Properties predicted by machine learning for known or invented materials (not simulated directly).

| crystal | symmetry | case | functional | isotropic average of the lattice thermal conductivity tensor at room temperature without isotopic disorder (phonon Boltzmann equation, r2SCAN meta-GGA) [W m-1 K-1] |
|---|---|---|---|---|
| Na3AlSb2 | Ibam | - | ML-r2SCAN+rVV10 | 0.96 |
| NaCdSb (sodium cadmium antimonide) | Pnma, #62 | temperature: 300 | ML-r2SCAN | 0.93 |